Formula & Symmetry & Method & F_vib(1000 K) [meV/atom] \\
\hline
LaAlO3 & Pnma & ML-r2SCAN+U & -200 \\